Estimates, from a fitted model

# ML-estimated bandgap [eV]; ML-estimated Young's modulus [gigapascals]; ML-estimated average volume per atom [Å³]
Ag4WSe5: 1.6 25 25.3
LiMn1.99Zn0.01O4: 1.2 100 10.01
NaBi2HoSe5: 0.70 54 27.0
H2Li4Co1.7Ni0.3O5: 2.9 90 8.99
WSe1.23Te0.77: 1.3 75 22.4
tetragonal Cu1.8Ag0.2ZnSnSe4 (I-4): 1.0 65 23.2
K2PtSe2: 1.6 40 26.9
SrLa2Te3O10: 3.8 75 16.52
ZrSi3S8: 2.6 33 24.0
monoclinic K2ZnBr0.8I3.2 (P21): 4.4 14 39.7
Cs0.4K0.6IO3: 4.0 34 18.94
trigonal CsAl(SeO4)2 (P-3): 5.2 54 15.78
RbSnBr3: 2.2 20 36.4
MgLaAsO: 1.9 110 20.0
Si8H22N2OBi2Br8: 3.0 14 17.82
Cs2Y2SnS6: 2.7 43 29.1